Properties predicted by machine learning for real and hypothetical materials:

1. MgZnO (Mg fraction 0.1875)/Mg₀.₂₅Cd₀.₂₅Zn₀.₅O heterojunction on Al₀.₅₆₂₅Ga₀.₄₃₇₅N(0001): ML-HSE06 + spin-orbit coupling (remark: this method failed a lab check) conduction band offset ΔEc (positive if lower in the first layer) -0.5 eV